{"formula": "LiScS₂", "sg": "R3m", "xc": "ML-HSE06+D3", "static dielectric constant": 18.6}
{"formula": "ordered K₀.₈Na₁.₂V₂CoO₇", "sg": "P4̄2₁m", "xc": "ML-r2SCAN+U and HSE06", "static dielectric constant": 8.0}
{"formula": "ordered Zn₀.₅Mg₀.₅Te", "sg": "Pna2₁", "xc": "ML-r2SCAN and r2SCAN+rVV10", "static dielectric constant": 8.6}
{"formula": "Dy2Ti2O7", "sg": "Fd-3m", "xc": "ML-PBE0", "static dielectric constant": 173}
{"formula": "Bi₂ScCrO₆", "sg": "P2₁/c", "xc": "ML-r2SCAN+U and HSE06", "static dielectric constant": 68}
{"formula": "shimazakiite-4O (Ca₂B₂O₅)", "xc": "ML-r2SCAN", "static dielectric constant": 7.6}
{"formula": "TlAg(TeO4)2", "sg": "C2/m", "xc": "ML-HSE06", "static dielectric constant": 11.2}
{"formula": "ordered In₂.₅Al₂.₅S₄As", "sg": "P2", "xc": "ML-r2SCANh", "static dielectric constant": 11.5}
{"formula": "(H3O)HSO4", "sg": "P21/c", "xc": "ML-r2SCAN", "static dielectric constant": 5.05}
{"formula": "BaS₇P₁₂", "sg": "R3̄", "xc": "ML-r2SCAN", "static dielectric constant": 8.9}
{"formula": "Rb₂P₆O₄Br₂·2H₂O", "sg": "P2₁/c", "xc": "ML-r2SCAN and r2SCAN+rVV10", "static dielectric constant": 5.10}
{"formula": "CaGa₂Fe₂As₂O₁₃", "sg": "C2/m", "xc": "ML-r2SCAN+U and HSE06", "static dielectric constant": 17.2}
{"formula": "La4Mo3O12", "sg": "Cmm2", "xc": "ML-r2SCAN+U, with HSE06's ε∞", "static dielectric constant": 26.5}
{"formula": "CsGaSb₂", "sg": "C2/c", "xc": "ML-PBEsol+U", "static dielectric constant": 13.7}
{"formula": "LiLaAg₂Lu₂S₆", "sg": "P1", "xc": "ML-HSE06", "static dielectric constant": 17.6}
{"formula": "Mn₂CuSiC₄O₁₅", "sg": "C2/m", "xc": "ML-PBEsol+U", "static dielectric constant": 9.0}